According to ML-r²SCAN+rVV10, a neutral selenium-site vacancy in Zn5S4Se (space group I-4) (Se-rich) has a formation energy of 4.1 eV.

At the ML-DFT (r2SCAN) level, a neutral actinium-site vacancy in Hf2AcPuO6 (space group Fm-3m) (Ac-rich) shows a formation energy of 2.9 eV.